Properties predicted by machine learning for real and hypothetical materials (not simulated directly):

- Ac2Te3 [R-3]: ML-GW (G0W0@r2SCAN) estimated energy gap 2.79 eV
- Rb3Sr2NpS6 [C2/m]: ML-DFT-HSE06 estimated energy gap 1.91 eV
- CaSbF5 [P21/c]: ML-DFT-HSE06 estimated energy gap 5.78 eV
- U2Ta3GaRe2O21 [I-4m2]: ML-DD-r2SCANH estimated energy gap 2.08 eV
- NbOF2Cl [P-421m]: ML-evGW0 estimated energy gap 6.30 eV
- Cs2ZnPdF6 [Fm-3m]: ML-DFT-HSE06 estimated energy gap 3.60 eV
- CaSb2F8 [C2]: ML-GW (G0W0@r2SCAN) estimated energy gap 7.93 eV
- Sr11HgBi9 [Iba2]: ML-DFT-HSE06 estimated energy gap 0.00 eV
- Fr3FeSn2Br9 [Ima2]: ML-HSE06 with spin-orbit coupling estimated energy gap 1.65 eV
- K5Rb3F8 [R-3m]: ML-DFT-HSE06 estimated energy gap 7.93 eV
- Ba6La4Hf3Ge2Te20 [P4]: ML-DFT-HSE06 estimated energy gap 1.11 eV
- C4H8Cl3GaO [P21/m]: ML-DFT-HSE06 estimated energy gap 6.61 eV
- GdBi3O4Cl4 [Pmm2]: ML-DFT-HSE06 estimated energy gap 3.77 eV
- Sn2TeS5 [P1]: ML-G0W0 with spin-orbit coupling estimated energy gap 1.95 eV
- AgZr7O16 [P1]: ML-DFT-HSE06 estimated energy gap 1.69 eV
- PtGaN [P21/c]: ML-DFT-HSE06 estimated energy gap 0.00 eV
- ScGa2P3N8 [P-1]: ML-DD-RSH-CAM with spin-orbit coupling estimated energy gap 4.63 eV
- Na3Ca3InAs4 [P63mc]: an ML model of an optimally tuned hybrid with spin-orbit coupling estimated energy gap 1.43 eV
- Sr2PdZn4Sn3 [P-4m2]: ML-DFT-HSE06 estimated energy gap 0.00 eV
- NaScHAsP2O9 [P-1]: ML-DD-RSH-CAM estimated energy gap 8.58 eV
- Ag3GeCl12 [P-1]: ML-DFT-HSE06 estimated energy gap 0.55 eV
- Sr4Dy2NiAl2O11 [Immm]: ML-DFT-HSE06 (remark: 4f levels left out) estimated energy gap 3.67 eV
- Lu7Cu2MoO16 [Cmm2]: ML-DD-r2SCANH with spin-orbit coupling estimated energy gap 2.08 eV
- Tb3VAs2O11 [Aem2]: ML-DD-r2SCANH with spin-orbit coupling (remark: 4f levels left out) estimated energy gap 4.49 eV
- FeGa2Al [P21/c]: ML-DFT-HSE06 estimated energy gap 0.94 eV
- RbMg2Al6VGe6O19(BO3)3(OH)3 [Cm]: ML-DFT-HSE06 estimated energy gap 3.34 eV
- ZnGaPS [P3m1]: ML-DFT-HSE06 estimated energy gap 2.68 eV
- CsAg2VSeS3 [P21]: ML-DFT-HSE06 estimated energy gap 1.75 eV
- MnCo2Ir [P1]: ML-DFT-HSE06 estimated energy gap 0.00 eV
- Tl2ZrBr2Cl4 [C2/m]: ML-DFT-HSE06 estimated energy gap 4.01 eV
- MnTiGeO5 [Pnnm]: ML-DFT-HSE06 estimated energy gap 2.90 eV
- Sc15InTa16O64 [C2]: ML-G0W0@HSE06 with spin-orbit coupling estimated energy gap 6.08 eV